Within ML-r2SCAN+rVV10, LiTi<sub>2</sub>Cl<sub>6</sub> (P-31m, no. 162) is found to have a hole effective mass of 6.4 mₑ.
C<sub>24</sub>H<sub>28</sub>N<sub>2</sub> (P-1, no. 2) was studied in ML-DFT-r2SCAN, where its hole effective mass equals 6.7 mₑ.
Within ML-r2SCAN+U+rVV10, Mg(NH<sub>3</sub>)<sub>2</sub>Br<sub>2</sub> (C2/m, no. 12) is found to have a hole effective mass of 2.01 mₑ.
Within ML-r2SCAN+rVV10, Rb<sub>3</sub>Na<sub>2</sub>At<sub>3</sub>Cl<sub>2</sub> (I4/mmm, no. 139) is found to have a hole effective mass of 2.24 mₑ.
Within ML-r2SCAN+rVV10, Ba2AlSnPbCl2F11 (P-1) is found to have a hole effective mass of 5.2 mₑ.
Within ML-r2SCAN+rVV10, Au<sub>2</sub>InSbSe<sub>4</sub> (P1, no. 1) is found to have a hole effective mass of 0.73 mₑ.
Within ML-r2SCAN+rVV10, CaAgCl3 (C2/m) is found to have a hole effective mass of 4.5 mₑ.
CsTa3O8 (C2/c) was studied in ML-DFT-r2SCAN, where its hole effective mass equals 5.0 mₑ.
CdBeS<sub>2</sub> (P3m1, no. 156) was studied in ML-DFT-r2SCAN, where its hole effective mass equals 0.96 mₑ.
Within ML-DFT-r2SCAN, LiInF4 (Cmmm) is found to have a hole effective mass of 3.6 mₑ.
Tl2KU3S12 (R-3m) was studied in ML-DFT-r2SCAN, where its hole effective mass equals 2.84 mₑ.
Within ML-r2SCAN+rVV10, GeSiS4 (P-4m2) is found to have a hole effective mass of 1.23 mₑ.
Within ML-r2SCAN+rVV10, Th(H<sub>2</sub>PO<sub>4</sub>)(PO<sub>4</sub>)·2H<sub>2</sub>O (P2<sub>1</sub>, no. 4) is found to have a hole effective mass of 10.4 mₑ.
Within ML-r2SCAN+rVV10, Ge<sub>7</sub>H<sub>10</sub>NO<sub>5</sub>P (P-1, no. 2) is found to have a hole effective mass of 3.13 mₑ.
Within ML-r2SCAN+U, NaLiTcF<sub>6</sub> (P-31c, no. 163) is found to have a hole effective mass of 28.1 mₑ.
K<sub>4</sub>MgF<sub>6</sub> (R-3c, no. 167) was studied in ML-DFT-r2SCAN, where its hole effective mass equals 28.6 mₑ.
Within ML-r2SCAN+rVV10, B<sub>8</sub>H<sub>8</sub>N<sub>4</sub>O<sub>2</sub> (Fm-3, no. 202) is found to have a hole effective mass of 5.4 mₑ.
CsY3F10 (Fm-3m) was studied in ML-DFT-r2SCAN, where its hole effective mass equals 8.8 mₑ.
Na<sub>3</sub>ScNp<sub>2</sub>Te<sub>6</sub> (C2/m, no. 12) was studied in ML-r2SCAN+rVV10, where its hole effective mass equals 0.86 mₑ.
Within ML-r2SCAN+rVV10, YAl<sub>3</sub>Br<sub>12</sub> (P3<sub>1</sub>12, no. 151) is found to have a hole effective mass of 13.5 mₑ.
Within ML-r2SCAN+rVV10, AgSbBr<sub>4</sub> (C2/c, no. 15) is found to have a hole effective mass of 1.81 mₑ.
ordered Cd<sub>0.5</sub>Zn<sub>0.5</sub>S (P-4m2, no. 115) was studied in ML-DFT-r2SCAN, where its hole effective mass equals 0.81 mₑ.
Within ML-DFT-r2SCAN, Sr<sub>2</sub>GaO<sub>3</sub>Br (P4/nmm, no. 129) is found to have a hole effective mass of 1.27 mₑ.
CsCe3InH2Br3Cl7 (P-1) was studied in ML-r2SCAN+rVV10, where its hole effective mass equals 24.5 mₑ.